Estimates for ideal, clean interfaces

film of tetragonal AlInAs₂ (100) [zincblende (110)] on perovskite YScO₃ (001) by ML-r2SCAN+rVV10 → work per unit area to separate the interface into two free surfaces 2 J/m²
film of orthorhombic Cu₂GeTe₃ (010) on stannite Cu₂CdGeTe₄ (001) by ML-r2SCAN+rVV10 (remark: this method failed a lab check: work of separation) → work per unit area to separate the interface into two free surfaces 0.4 J/m²
film of β-WP₂ (010) on cubic YN (100) by ML-r2SCAN+rVV10 (remark: this method failed a lab check: work of separation) → work per unit area to separate the interface into two free surfaces 1 J/m²
film of orthorhombic Co₂Si (001) on monoclinic MoO₂ (100) by ML-r2SCAN+rVV10 → work per unit area to separate the interface into two free surfaces 1.9 J/m²
film of cubic CdSe (100) on tetragonal BiOBr (001) by ML-r2SCAN+rVV10 → work per unit area to separate the interface into two free surfaces 0.2 J/m²
film of tetragonal CoSn₂ (100) on tetragonal CuBSe₂ (101) by ML-r2SCAN+rVV10 (remark: this method failed a lab check: work of separation) → work per unit area to separate the interface into two free surfaces 1.2 J/m²
film of orthorhombic Co₂Si (100) on hcp Tl (10-11) by ML-r2SCAN+rVV10 → work per unit area to separate the interface into two free surfaces 2.2 J/m²
film of cubic SrPd₂ (111) on hexagonal GaN (0001)A by ML-r2SCAN+rVV10 (remark: this method failed a lab check: work of separation) → work per unit area to separate the interface into two free surfaces 2.6 J/m²